Q: What does ML-r2SCAN+rVV10 with HSE06 band edges give for a cubic Pd(100)/cubic RbI(100) stack, fit 3 (remark: this method failed a lab check)?
A: The Φ_Bn is 1.63 eV.

Q: What does ML-r2SCAN+rVV10 with HSE06 band edges give for a hexagonal MoP(101̄1)/cubic MgAl₂O₄(100) stack, fit 3 (remark: this method failed a lab check)?
A: The Φ_Bn is 3.19 eV.

Task: estimate the ML-r2SCAN+rVV10 with HSE06 band edges result for a tetragonal RuO₂(100)/monoclinic Bi₂O₃(010) stack (remark: this method failed a lab check).
Answer: Φ_Bn 1.59 eV

Q: What does ML-r2SCAN+rVV10 with HSE06 band edges give for Pm-3m SrTl(100) on Imma MgB7(011) (remark: this method failed a lab check)?
A: The Φ_Bn is 1.14 eV.

Task: estimate the ML-r2SCAN+rVV10 with HSE06 band edges result for an orthorhombic LaRh(010)/cubic RbI(100) stack (remark: this method failed a lab check).
Answer: Φ_Bn 0.68 eV

Task: estimate the ML-r2SCAN+rVV10 with HSE06 band edges result for Im-3m Fe(110) on Cm AlGa3N4(010) [wurtzite (11-20)] (remark: this method failed a lab check).
Answer: Φ_Bn 1.32 eV

Task: estimate the ML-r2SCAN+rVV10 with HSE06 band edges result for a cubic Co(100)/cubic BaO(100) stack (remark: this method failed a lab check).
Answer: Φ_Bn 0.63 eV

Task: estimate the ML-r2SCAN+rVV10 with HSE06 band edges result for R-3m PdCoO2(01-12) on R3m MoS2(0001) (remark: this method failed a lab check).
Answer: Φ_Bn 0.55 eV

Q: What does ML-r2SCAN+rVV10 with HSE06 band edges give for Pm-3m LaZn(100) on Pnma GeS(100) (remark: this method failed a lab check)?
A: The Φ_Bn is 0.50 eV.

Q: What does ML-r2SCAN+rVV10 with HSE06 band edges give for Pnma ZrPtGe(001) on Pnma Sb2Se3(100) (remark: this method failed a lab check)?
A: The Φ_Bn is 0.48 eV.

Task: estimate the ML-r2SCAN+rVV10 with HSE06 band edges result for a hexagonal Pt₂Si₃(0001)/cubic TiNiSn(110) stack (remark: this method failed a lab check).
Answer: Φ_Bn 0.11 eV

Q: What does ML-r2SCAN+rVV10 with HSE06 band edges give for P-3m1 TiSe2(0001) on I-42d ZnSnP2(100) (remark: this method failed a lab check)?
A: The Φ_Bn is 1.16 eV.